# Output of a DFT surrogate for materials that may not exist

Os in contact with GaN(10$\bar{1}$0)
functional: ML-r2SCAN with HSE06 band edges
remark: this method failed a lab check
electron barrier: 1.3 eV

TiH$_{2}$ in contact with F-terminated diamond(110)
functional: ML-r2SCAN with HSE06 band edges
remark: this method failed a lab check
electron barrier: 1.0 eV

ScRh$_{3}$ in contact with Si(110)
functional: ML-r2SCAN with HSE06 band edges
remark: this method failed a lab check
electron barrier: 0.6 eV

HfSn in contact with diamond(110)
functional: ML-r2SCAN with HSE06 band edges
remark: this method failed a lab check
electron barrier: 4.3 eV

TiNi$_{2}$Ga in contact with ZnO(0001)
functional: ML-r2SCAN with HSE06 band edges
remark: this method failed a lab check
electron barrier: -0.8 eV

NbZn$_{3}$ in contact with Ge(110)
functional: ML-r2SCAN with HSE06 band edges
remark: this method failed a lab check
electron barrier: 0.5 eV

YSn$_{3}$ in contact with diamond(110)
functional: ML-r2SCAN with HSE06 band edges
remark: this method failed a lab check
electron barrier: 4.1 eV

NbTe$_{2}$ in contact with SiGe(110)
functional: ML-r2SCAN with HSE06 band edges
remark: this method failed a lab check
electron barrier: 0.6 eV